Machine-learning estimates, not calculations

Formula, Theory, Remark, Ideal work of separation [J m⁻²]
BaSnO3 (100) with an YCuO2 (11-22) overlayer, surrogate r2SCAN+rVV10, -, 2.08
ZnSb (001) with a La2O2Se (01-11) overlayer, surrogate r2SCAN+rVV10, -, 0.46
CaAgP (10-10) with a MgI2 (0001) overlayer, surrogate r2SCAN+rVV10, -, 0.36
ThTe (110) with a LaCuO3 (10-14) overlayer, surrogate r2SCAN+rVV10, -, 5.87
K3OI (100) with an IrSi (011) overlayer, surrogate r2SCAN+rVV10, this method failed a lab check: work of separation, 2.21
Rb2Se (110) with a Na2S5 (110) overlayer, surrogate r2SCAN+rVV10, -, 0.55
I4/mmm Sr2TiO4(001) on Fd-3m Si(111), surrogate r2SCAN+rVV10, -, 1.57
Rh (111)/Ti-terminated 211 MAX-structured Ti2AlC (0001) interface, surrogate r2SCAN+rVV10, "this method has passed no lab check, and failed one on pairs that react", 6.13